{"formula": "orthorhombic BaGdO₄Rh", "sg": "Pca2₁", "xc": "ML-r2SCAN", "ΔE(VB1–VB2) [eV]": 0.004}
{"formula": "Ag3PS3", "sg": "R3c", "xc": "ML-r2SCAN", "ΔE(VB1–VB2) [eV]": 0.934}
{"formula": "monoclinic AsBr₂ClZn₃", "sg": "Pm", "xc": "ML-r²SCAN+rVV10", "ΔE(VB1–VB2) [eV]": 0.686}
{"formula": "Fr2NaScF6", "sg": "Fm-3m", "xc": "ML-r2SCAN", "ΔE(VB1–VB2) [eV]": 0.000}
{"formula": "orthorhombic H₅Li₃O₁₆Se₄", "sg": "Pmm2", "xc": "ML-r2SCAN", "ΔE(VB1–VB2) [eV]": 0.003}
{"formula": "orthorhombic Cl₁₀PoRb₃Tl₆", "sg": "Pnma", "xc": "ML-r²SCAN+rVV10", "ΔE(VB1–VB2) [eV]": 0.034}
{"formula": "FrScS2", "sg": "R-3m", "xc": "ML-r²SCAN+rVV10", "ΔE(VB1–VB2) [eV]": 0.000}
{"formula": "monoclinic H₇NO₈P₂Sr", "sg": "P2₁/c", "xc": "ML-r²SCAN+rVV10", "ΔE(VB1–VB2) [eV]": 0.000}
{"formula": "orthorhombic K₂SSb₂SeTe₂", "sg": "Pmm2", "xc": "ML-r2SCAN", "ΔE(VB1–VB2) [eV]": 0.429}
{"formula": "monoclinic CdInRbSe₃", "sg": "C2/c", "xc": "ML-r²SCAN+rVV10", "ΔE(VB1–VB2) [eV]": 0.030}
{"formula": "Na3Sr2TaO6", "sg": "C2/m", "xc": "ML-r2SCAN", "ΔE(VB1–VB2) [eV]": 0.004}
{"formula": "trigonal CaCl₅Rb₃", "sg": "P3c1", "xc": "ML-r²SCAN+rVV10", "ΔE(VB1–VB2) [eV]": 0.001}
{"formula": "orthorhombic dithallium trisulfide", "sg": "Cmc2₁", "xc": "ML-r²SCAN+rVV10", "ΔE(VB1–VB2) [eV]": 0.019}
{"formula": "monoclinic Cl₁₀CsLi₃SrZr", "sg": "Cm", "xc": "ML-r²SCAN+rVV10", "ΔE(VB1–VB2) [eV]": 0.035}
{"formula": "tetragonal Cs₂F₂O₁₁Sr₃Ti₄", "sg": "I4/mmm", "xc": "ML-r²SCAN+rVV10", "ΔE(VB1–VB2) [eV]": 0.002}
{"formula": "ScOF", "sg": "Pnma", "xc": "ML-r2SCAN", "ΔE(VB1–VB2) [eV]": 0.013}
{"formula": "Ag2BaSnTe3Se", "sg": "Cm", "xc": "ML-r²SCAN+rVV10", "ΔE(VB1–VB2) [eV]": 0.743}
{"formula": "trigonal Ge₄Rb₉Se₁₁Sr", "sg": "P3", "xc": "ML-r²SCAN+rVV10", "ΔE(VB1–VB2) [eV]": 0.089}
{"formula": "triclinic C₃₀H₁₆CuN₆O₂", "sg": "P1̄", "xc": "ML-r²SCAN+rVV10", "ΔE(VB1–VB2) [eV]": 0.347}
{"formula": "monoclinic In₂Li₃N₃", "sg": "P2₁/m", "xc": "ML-r²SCAN+rVV10", "ΔE(VB1–VB2) [eV]": 0.011}
{"formula": "orthorhombic Be₈Mg₇NiO₁₆", "sg": "Pbcn", "xc": "ML-r2SCAN", "ΔE(VB1–VB2) [eV]": 0.009}
{"formula": "Li5YW4O16", "sg": "I41/a", "xc": "ML-r2SCAN", "ΔE(VB1–VB2) [eV]": 0.000}
{"formula": "monoclinic C₁₁H₁₂O₇Se", "sg": "P2₁/m", "xc": "ML-r²SCAN+rVV10", "ΔE(VB1–VB2) [eV]": 0.005}
{"formula": "cubic CsKMg₂Sb₂", "sg": "I4̄3m", "xc": "ML-r²SCAN+rVV10", "ΔE(VB1–VB2) [eV]": 0.001}